Provenance: each value below was estimated by a machine-learned model emulating the named method, and none was calculated or measured. Some random noise has been added.

In ML-predicted HSE06, the E_bind (neutral defects, > 0 is attractive) associated with V_N-Mo_N in sinoite (disilicon dinitride oxide) is 2.39 eV.
Next is Pt in an interstitial position adjacent to a Ta dopant on a Si site (Pt_i–Ta_Si) in zinc-blende Si0.5Ge0.5 (ordered alloy), where ML-predicted HSE06 puts the binding energy of the complex (neutral defects, positive means attraction) at 1.31 eV.
The entry for Re(0001) on Hf-terminated orthorhombic perovskite-structured SrHfO$_3$(010) with B at 0.13 monolayer coverage trapped beneath the film (remark: this method failed a lab check: a work of adhesion's change between two substrates) records the ML-predicted r2SCAN+rVV10 relaxed work of adhesion as 1.97 J/m².
Our ML-predicted r2SCAN estimate of the minimum segregation energy (interface minus semiconductor interior, at the most favourable site) for the Hf_i defect at the interface of Si(111) with an overlayer of Ir (remark: an idealized interface) is about -3.18 eV.
The ML-predicted r2SCAN functional places the segregation energy per dopant atom for interstitial Ru at the junction of Zr$_3$Si$_2$ (U3Si2 type) and Ge(111) (remark: an idealized interface) at -2.6 eV.
Estimated incremental binding energy (separate cluster and interstitial minus the combined complex, all neutral) for the defect in α-Ge made by adding an extra Pt atom between lattice sites to the vacancy-dopant cluster BeV (ML-predicted HSE06): about 4.0 eV.
In the case of an As atom occupying a S lattice site complexed with a Ta atom occupying a W lattice site in 2H-tungsten disulfide, the complex binding energy for neutral pair from neutral constituents (isolated defects minus complex) from ML-predicted HSE06 is about 0.43 eV.
System: one Mo atom in an interstitial position where RhSi meets Si(110) (remark: an idealized interface); functional: ML-predicted r2SCAN; minimum segregation energy (interface minus semiconductor interior, at the most favourable site): -2.4 eV.
In the ML-predicted HSE06 description of diamond-cubic germanium (Fd-3m, #227) containing the C interstitial attached to the vacancy-centred P4V cluster (remark: all defects neutral), the incremental interstitial binding energy is 1.5 eV.
If ML-predicted r2SCAN is used for Be on a host lattice site placed at the Ti$_{0.6}$Zn$_{0.4}$O$_{1.6}$-on-SiGe(100) interface (remark: an idealized interface; a learned potential made the glass), the resulting dopant segregation energy (positive if the dopant prefers the semiconductor interior to every interface site) is -0.9 eV.
